Machine-learning estimates, not calculations

* silicon, vacancy-mediated Li_Si (V_Si partner) [+1]: estimated r2SCAN activation energy for migration 1.39 eV
* 3C-SiC (space group F-43m), substitutional Ge on the Si site with Al on the Si sublattice as its nearest neighbour: ML-HSE06 reaction energy gain for Al_Si(-1) + Ge_Si(0) → Al_Si–Ge_Si(-1) -0.07 eV